Properties predicted by machine learning for materials that may not exist (not simulated directly)

## R-3m KYS2(0001) on F-43m BP(110)
ML-r2SCAN+rVV10 with HSE06 band edges results
valence offset (film less substrate): 0.89 eV

## La$_2$Mg$_3$N$_4$ (P2$_1$/c, monoclinic)
ML-r2SCAN results
predicted band gap: 1.83 eV

## amorphous Al$_{0.89}$Y$_{0.11}$O$_{0.73}$N$_{0.51}$
ML-r2SCAN+rVV10 results
remark: a learned potential made the glass
Young's modulus: 176 GPa

## Na$_8$IrS$_6$ (P6$_3$cm, hexagonal)
ML-r2SCAN+U, with HSE06's ε∞ results
static permittivity: 7.3

## cubic ZrOS (110) grown on tetragonal MnF$_2$ (100)
ML-r2SCAN+rVV10 with HSE06 band edges results
valence offset (film less substrate): 0.58 eV

## CaZrGeO5 (C2/c), (130) surface, from the bulk band edges
ML-r2SCAN results
ionization energy: 7.46 eV

## Cs$_4$TlHg$_7$Br$_{19}$ (P2$_1$/m, monoclinic)
ML-r2SCAN+rVV10 results
energy of formation: -1.01 eV/atom

## Cu$_2$HgIn$_2$S$_5$ (Cm, monoclinic), Ni-for-Hg substitution
ML-r2SCAN with HSE06 band edges results
remark: further charges may be stable
transition level above valence band (0/-1): 0.68 eV

## junction between In$_{0.8125}$Al$_{0.1875}$P$_{0.4375}$Sb$_{0.5625}$ and AlAs$_{1-x}$Sb$_x$ (x = 0.8125), pseudomorphic on InP(001)
ML-HSE06 + spin-orbit coupling results
remark: this method failed a lab check
electron barrier from the first layer into the second: 0.29 eV

## Ga$_3$O$_3$(PO$_4$) (R3m, rhombohedral), Mg-for-Ga substitution
ML-HSE06 results
remark: further charges may be stable
transition level above valence band (0/-1): 1.13 eV

## Cs$_2$GeOSe$_2$ (C2/m, monoclinic)
ML-r2SCAN+rVV10 results
mean electron mass: 0.48 m_e

## Zr$_2$Ni$_5$Au$_5$ (Pmmm, orthorhombic)
ML-r2SCAN results
predicted band gap: 0.00 eV

## In$_3$HgS (Pnma, orthorhombic)
ML-r2SCAN results
phonon-limited resistivity at 300 K: 62 μΩ cm

## Si$_{0.8}$Al$_{0.2}$O$_{0.76}$N$_{0.76}$/GaN interface
ML-r2SCAN with hybrid band edges results
remark: a learned potential made the glass; this method failed a lab check
electron barrier: 2.90 eV

## AlGaAs$_2$ (001) contacted by NbB
ML-r2SCAN results
interface energy: 1.64 J/m²

## Rb$_4$Ru$_2$SeI$_{10}$ (I4/mmm, tetragonal)
ML-r2SCAN+rVV10 results
hole mass: 1.63 m_e

## Ti4PdCu (I4/mmm)
ML-r2SCAN results
shear modulus: 61 GPa

## Sr$_3$NiAs$_2$S$_2$ (Cmcm, orthorhombic)
ML-r2SCAN+rVV10 results
shear modulus: 33.3 GPa

## AgCuGa$_2$O$_4$ (P$\bar{6}$m2, hexagonal), Cr-for-Cu substitution
ML-r2SCAN with HSE06 band edges results
remark: further charges may be stable
transition level above valence band (+1/0): 1.24 eV

## rhombohedral Ba$_3$Nb$_2$O$_8$ (01$\bar{1}$2)/cubic GaN (110)
ML-r2SCAN+rVV10 results
remark: this method failed a lab check
work of separation: 1.22 J/m²

## Nb (110)/C40-type VSi$_2$ (11$\bar{2}$1) stack
ML-r2SCAN+rVV10 results
remark: this method failed a lab check
work of separation: 4.25 J/m²

## RhOF (Pnma, orthorhombic)
ML-r2SCAN results
bulk modulus: 80 GPa

## Mg$_2$SiGeP$_4$ (I$\bar{4}$, tetragonal), (102) facet
ML-r2SCAN results
surface energy: 0.88 J/m2

## CaMnOSe (Cmc2$_1$, orthorhombic)
ML-r2SCAN results
mean electron mass: 0.67 m_e